Machine-learning estimates, not calculations

BaPd(010) (Cmcm)/Cu<sub>2</sub>HgGeS<sub>4</sub>(110) (I-42m) interface by ML-predicted r2SCAN+rVV10 (remark: this method failed a lab check: work of separation) => separation work 1.65 J m⁻²